Estimates, from a fitted model

ML-estimated bulk modulus [GPa]:
Ge2 K1 O6 Ti1 (space group C2/c), 85
Kr0.94Gd0.06 (space group Fm-3m), 5.2
C1 N1 Nb2, 310
rhodium bromide, 23.5
B1 Ni1 Yb1, 133
Hf6 Mo2 O25 Tm6, 170
Ir₀.₁₃La₀.₈₇, 32.7
CrSb₀.₀₆Te₀.₉₄, 52
PrCo4P12, 152
LaHg0.5Sb11.5Ru4, 99
Pb2 V1, 54
ZrPO4, 130
MnCl, 25.6
Ba1 Fe3 Na3 O7, 82
Cd2 O4 Zr1, 153
dithallium triselenide, 22.2
Ir5 Si4, 248
Ni1 Sn3 Yb1, 73
Ca1 Mg1 O6 Ti2, 171
La1 N2 Rh1, 163
B2 Fe2 Ni1, 228
Al3 Hg1 Nb1 O8, 136
Ta0.985S1.98Pd0.02, 55
Hf1 I3 K3 O11, 32.6
Be1 C2 Tb2 (space group Pmmn), 116
Co1 Fe1 Sc1 Ti1, 153
Hf₀.₈₅Zr₀.₁₅B₂O₅, 203
Fe1 N6 Na1 O17 S2, 20.9
O3 Tl1, 78
Au1 Li3 Te2, 32.7
Nb0.69Ga0.31, 177
Al2 Ca1 O7 Sm2, 173